Surrogate-model predictions

According to ML-estimated r²SCAN+rVV10, rhombohedral LiRhO2(0001)/rhombohedral Al2O3(0001) has a work of separation of 1.98 J/m². At the ML-estimated r²SCAN+rVV10 level, tetragonal TaP(001)/orthorhombic Pt2Ge3(001) shows a work of separation of 3.9 J/m².